Surrogate-model predictions

We ran ML-predicted r2SCAN+rVV10 on the PdTe2(0001)/Zr3GeO8(001) interface (remark: this method failed a lab check: work of separation) and found that its work of separation (WoS) is 0.4 J m-2.

When the TaS2(0001)/Pd5B2(100) interface is calculated with ML-predicted r2SCAN+rVV10, the work of separation (WoS) is 1.61 J m-2.